Throughout this document, values are a machine-learned model's estimates of what the named functional would produce, not calculations or measurements. Some random noise has been added.

For the binding energy (neutral defects, energy cost of separating the pair) of the complex formed by Ag in an interstitial position and a substitutional Si impurity at the O site (Ag_i–Si_O) in monoclinic ZnGaInO4 (P2/m, long-range-ordered alloy), ML-estimated HSE yields about 2.71 eV.
The table lists the ML-estimated r²SCAN interface segregation energy (lowest-energy interface site minus semiconductor bulk site) for one Sn atom in place of a host Ge atom at the plane of contact between VSn₂ (relaxed from COD 1528218) and Ge(111) (remark: an idealized interface) as -0.31 eV.
Question: For Cu(111) bonded to TiSi-terminated Ti₅Si₃(0001) with 6.3 atoms/nm² of B in between (remark: this method has passed no lab check, and failed one on pairs that react), what is the work of separation after relaxation in ML-estimated r2SCAN+rVV10? Answer: about 3.29 J/m².
Property: segregation energy (energy change on moving the dopant from inside the semiconductor to its most stable interface site); system: a substitutional Ge atom at the interface that Si(001) forms with TaMoN (remark: an idealized interface); ML-estimated r²SCAN value: about -0.3 eV.
For Cd(0001) on ZrC(001) with 8.1 atoms/nm² of P where the two meet (remark: this method has passed no lab check, and failed one on pairs that react), the ML-estimated r2SCAN+rVV10 work of adhesion (energy per area to part the interface into relaxed surfaces, leaving the impurity where the energy is lower) is 0.5 J/m².
The ML-estimated HSE value of the binding energy (positive if they attract) (between neutral defects) for the sodium-titanium pair (Na_i–Ti_i) in zircon (ZrSiO4) is 0.4 eV.
In this work, the relaxed work of adhesion for the Co(0001)-on-rutile-structured TiO₂(100) interface carrying Cl at 0.47 monolayer coverage (remark: not checked against measurements) at the ML-estimated r²SCAN level is about 0.16 J/m².
Going by ML-estimated r²SCAN, the segregation energy per dopant atom for interstitial Nb at the interface of SrO on SiGe(001) (remark: an idealized interface; a learned potential made the glass) should be -2.0 eV.
In ML-estimated r²SCAN, the bulk-to-interface segregation energy associated with C at a site normally held by Si at the boundary between Si(001) and a film of Er (remark: an idealized interface) is -1.20 eV.
ML-estimated HSE predicts the E_bind (neutral pair from neutral constituents, positive = bound) for the (Ru_Si + F_i) complex in zinc blende SiGe (chemically ordered alloy) to be 0.95 eV.
